These calculated values have been blurred a little, so none is exact.

The short answer is that the approximate r2SCAN segregation energy at the deepest site for Br-doped Al at 550 K is -1.6 eV.
In this work, the segregation energy at the deepest site for Be-doped Al at 700 K at the approximate r2SCAN level is -0.66 eV.
Property: segregation energy at the deepest site; system: Hg-doped Al at 500 K; approximate r2SCAN value: about -0.73 eV.
The entry for Si-doped Ru at 400 K records the approximate r2SCAN segregation energy at the deepest site as -1.04 eV.
The table lists the approximate r2SCAN segregation energy at the deepest site for Rh-doped Ti at 800 K as -0.53 eV.
Result for O in Co at 750 K, approximate r2SCAN level, segregation energy at the deepest site: -1.26 eV.
Going by approximate r2SCAN, the segregation energy at the deepest site for La in Au at 750 K should be -1.11 eV.
We report the approximate r2SCAN segregation energy at the deepest site for O in Ni at 700 K as about -2.2 eV.
The approximate r2SCAN prediction for the segregation energy at the deepest site of Be-doped W at 800 K is -2.56 eV.
The predicted segregation energy at the deepest site for Cu in Pt at 500 K, using approximate r2SCAN, is about 0.18 eV.
